# Approximate values from a learned model for materials that may not exist (not simulated directly)

ML-r²SCAN gives a (001)-oriented surface of Cu2CaAs2 in I4/mmm, tetragonal a surface energy of 0.58 J/m2.
ML-r²SCAN predicts that a (211)-oriented surface of caesium tetrabromocadmate in Imma, orthorhombic has an ionization energy of 6.27 eV.
ML-r²SCAN+rVV10 predicts that Cu2MgCe3Se12 in Pnnm, orthorhombic has a formation energy of -1.13 eV/atom.
ML-r²SCAN predicts that a (100)-oriented surface of CaAs2Pd2Au2 in P4_2/mnm, tetragonal has a work function of 4.28 eV.
ML-r²SCAN predicts that the Ru(Ni) alloy at 850 K has a free energy of segregation to grain boundaries of -0.38 eV.
ML-r²SCAN predicts that Rh3Zn7 in C2/m has a plasma frequency of 4.95 eV.
ML-r²SCAN predicts that Mg3Rh7 in P31m, trigonal has a shear modulus of 78 GPa.
ML-PBEsol+SOC predicts that Sn2AuPt9 in P4/mmm, tetragonal has a phonon-limited resistivity at 300 K of 44.5 μΩ cm.
ML-r²SCAN+rVV10 with HSE06 band edges predicts that Fm-3m Ag(111) on F-43m GaP(110) (remark: this method failed a lab check) has an electron barrier of 1.33 eV.
ML-r²SCAN gives a (001)-oriented surface of Y4O9La2 in P2_1/c, monoclinic a surface energy of 1.12 J/m2.
ML-HSE06 with spin-orbit coupling where it matters, over all directions predicts that SiCr2O8 in Pnnm, orthorhombic has a mean electron effective mass of 3.2 m_e.
ML-r²SCAN gives the Cu(Br) alloy at 500 K a free energy of segregation to grain boundaries of -1.15 eV.
ML-HSE06+SOC gives the InxAl1−xP (x = 0.75)/InxGa1−xAs (x = 0.25) heterojunction, coherently strained to (001)-oriented InP (remark: this method failed a lab check) a hole barrier from the first layer into the second of -0.58 eV.
ML-r²SCAN gives a (2-1-12)-oriented surface of Mo10Si6C in P-31m, trigonal a work function of 4.52 eV.
ML-r²SCAN with HSE06 band edges gives ZrVSi on GaAs(001) (remark: this method failed a lab check) an electron barrier of 0.54 eV.
ML-r²SCAN+rVV10 gives the Tl(10-10)–monolayer BiOI interface a unrelaxed work of separation of 0.32 J/m².
ML-r²SCAN predicts that a neutral missing Pd atom in Pd5NiCuLi6 in Pnma, orthorhombic (μ_Pd at the Pd-rich limit) has a formation energy of 1.14 eV.
ML-r²SCAN+rVV10 gives SnSrSe2 in Fd-3m, cubic (temperature: 300) a mean lattice thermal conductivity with one isotope of each element at 300 K by the Boltzmann equation in r2SCAN of 1.21 W/(m K).
ML-r²SCAN predicts that In5Ca6Ba9P15 in P2_1/c, monoclinic (temperature: 300 K) has an isotopically pure lattice thermal conductivity of 0.96 W/(m K).
ML-r²SCAN gives a (011)-oriented surface of BiRh5Y12 in Immm, orthorhombic a work function of 3.27 eV.
ML-r²SCAN predicts that Sn2AgHf2RbS7 in R3, rhombohedral has a shear modulus of 17.4 GPa.
ML-HSE06 with spin-orbit coupling where it matters, over all directions gives PaNbK2O6 in Fm-3m, cubic (carriers: electrons) a mean electron effective mass of 2.13 m_e.
ML-r²SCAN+rVV10 predicts that a (11-22)-oriented surface of Bi2Sn3Ag2In3S4 in P-6m2, hexagonal has a work function of 4.37 eV.
ML-r²SCAN+rVV10 with HSE06 band edges predicts that the TiN(110)–monolayer GaSe interface (remark: this method failed a lab check) has an electron barrier of 0.90 eV.